# Output of a DFT surrogate (not simulated directly)

Ag6 Au1 Ca6 Ni2 Pt2 [Pm]; ML-r2SCAN; plasma frequency 3.56 eV
Mg-Sc-Sn-Ir compound Mg3Sc9Sn48Ir4 [Amm2]; ML-r2SCAN; plasma frequency 2.78 eV
barium platinum phosphide Ba2Pt8P [Imm2]; ML-r2SCAN; plasma frequency 3.15 eV
V-Rh-Zn-Ga compound VRh4Zn2Ga [P4/mmm]; ML-r2SCAN; plasma energy in r2SCAN 2.78 eV